ML estimates for possibly hypothetical materials (not calculations).

Tl<sub>2</sub>CdBr<sub>4</sub> (Pbam, orthorhombic) was studied in ML-r²SCAN+rVV10, where its CBM effective mass equals 0.56 m_e.

C<sub>2</sub>H<sub>12</sub>N<sub>2</sub>O<sub>7</sub>P<sub>2</sub> (P-1, triclinic) was studied in ML-r²SCAN+rVV10, where its CBM effective mass equals 0.76 m_e.

Rb3 S6 Sr2 U1 (C2/m) (carriers: electrons) was studied in ML-HSE06 without spin-orbit coupling, over all directions, where its CBM effective mass equals 7.0 m_e.

Within ML-r²SCAN+U, Fr<sub>2</sub>NiF<sub>4</sub> (I4/mmm, tetragonal) is found to have a CBM effective mass of 5.0 m_e.